Approximate values: calculated results with some random noise added.

The approximate r2SCAN binding energy (positive if they attract) (F_O(+1) + v_O(0) → F_O–v_O(+1)) for F on O's site next to a vacancy of O in cubic Y2O3 (Ia-3) is -0.19 eV.
The approximate r2SCAN+rVV10 with HSE06 band edges value of the valence offset (film less substrate) for sillenite-type Bi<sub>12</sub>GeO<sub>20</sub>(110) grown on rhombohedral KNdTe<sub>2</sub>(10-14) (remark: 4f levels left out) is about -2.43 eV.
Here the segregation energy (from the interior of Ge) for Cl as an interstitial at the interface of Ge on Si0.25Ge0.75(001) (0.79×10¹⁴ per cm²) (remark: another sort of site lies lower; the alloy is an ordered stand-in) is given by approximate r2SCAN as about -0.16 eV.
The segregation energy (from the interior of Si) obtained with approximate r2SCAN for Na (interstitial) at the boundary between the GaP layer and the underlying Si(001) (sheet concentration of 0.84×10¹⁴ atoms/cm²) is -0.02 eV.
With exchange and correlation described by approximate r2SCAN, the segregation energy at the deepest site for Ni in the Pt matrix (T = 400 K) is about 0.02 eV.
In the approximate HSE06 description of H as an interstitial at the interface of In0.5Ga0.5P on GaAs(001) (1.56×10¹⁴ per cm²), the segregation energy (from the interior of GaAs) is about -0.14 eV.
With exchange and correlation described by approximate HSE06, the migration barrier (within the (0 0 1) plane) for Cl migration by the interstitial mechanism in InGaAs2 (P-4m2, ordered zinc-blende, charge -1) (remark: The lowest form's or the saddle's largest moves, in the smaller cell and then in HSE06, add up to over 0.8 Å, so HSE06's value is less sure) is about 0.9 eV.
Approximate r2SCAN | the Σ5(310) symmetric tilt grain boundary in W with Si on the large-volume substitutional site | segregation energy per defect | about -0.69 eV
Q: What is the approximate r2SCAN vacancy formation energy for migration of the Re<sub>Cu</sub>–V<sub>Cu</sub> pair in fcc copper (remark: The lowest form has the vacancy as far from the guest as the definition allows, so they may repel, and be kept together only by the definition)? A: 1.54 eV.
Evaluating the binding energy (positive if they attract) (Fermi level at the host's own trapped electron's level) for Mg replacing Ti neighboring Nb replacing Ti in rutile titanium dioxide (P4<sub>2</sub>/mnm) (remark: sensitive to the host's soft mode) with approximate HSE06 gives 0.13 eV.
The approximate r2SCAN value of the segregation energy (from the interior of Ge) for P_Ge or P_Si at the Ge/Si(110) interface (sheet concentration of 1.59×10¹⁴ atoms/cm²) is -0.06 eV.
As for Sc in the Mo matrix (T = 500 K), the segregation energy at the deepest site with approximate r2SCAN comes out at -1.0 eV.
